ML-r2SCANh gives Y2WO6 (I41/acd) a static dielectric constant of 15.8. ML-r2SCANh gives tetragonal VCu2BSe4 (I-4) a static dielectric constant of 11.2. ML-r2SCAN+U, with HSE06's ε∞ gives triclinic Mn5Ba7C6O26 (P-1) a static dielectric constant of 12.9. ML-r2SCAN+U and HSE06 gives tetragonal FeCuBO4 (P42/m) a static dielectric constant of 10.8. ML-r2SCAN+U and HSE06 gives Sr2FeZr2O7 (P-421m) a static dielectric constant of 33.6. ML-r2SCAN+U and HSE06 predicts that monoclinic FeSrLiF6 (P21/c) has a static dielectric constant of 8.2. ML-r2SCANh gives orthorhombic InKSiTe4 (I222) a static dielectric constant of 9.9. ML-r²SCAN predicts that LiGa(PO4)F (P-1) has a static dielectric constant of 7.9.